Estimates, from a fitted model

# ML-estimated band gap E_g [eV]; ML-estimated energy of formation [eV per atom]
LuHO2: 5.73, -2.87
Cs2Ga0.15B7.85O13: 6.75, -2.66
Ba(AgSe)2: 1.63, -1.03
Ca4OBr0.3Cl5.7: 6.86, -2.86
EuMgPS: 1.47, -1.61
IF: 2.18, -0.87
AgBSe2O6: 3.85, -1.19
Na2Zn0.05Cd0.95Ge2Se6: 2.35, -0.69
ZnIn2Se3.97S0.03: 1.85, -0.71
Rb2SnBr4.68Cl1.32: 3.10, -1.52
K3PrP2S8: 3.16, -1.27
Y0.82Er0.18PO4: 8.25, -3.41
V2TeO7: 2.37, -1.97
Rb0.85Er2Cu0.15S7As: 2.24, -1.30
RbEuSe2: 1.49, -1.81
LiSe8GaGe3: 2.35, -0.56
Bi6Ag4S18: 1.02, -0.22
orthorhombic NaIn2.7Al0.3S5 (Pbam, no. 55): 2.41, -0.93
RbCu2Cl3: 4.14, -1.23
Sr3F3BiSe2.4S0.6: 1.54, -2.61
Ti0.94Fe0.06S2: 0.67, -1.41
Cs2Zn3Se4: 3.19, -1.12
CaEu2O4: 3.62, -3.38
monoclinic VCsHgO4 (C2, no. 5): 2.95, -1.89
Ce3BWO9: 2.70, -3.28
Sc0.3Ga0.7N: 3.62, -1.06
Cs2YTlCl6: 4.77, -2.20
Y2Ge2S1.96Sc0.04O5: 3.85, -2.54
AgBr0.4I0.6: 2.36, -0.37
triclinic Na2Sr3(SeO3)4 (P-1, no. 2): 4.82, -1.97
hexagonal Na2Pb3C3O9F2 (P6_3/mmc, no. 194): 4.34, -1.76
RbSe2O6: 3.77, -1.02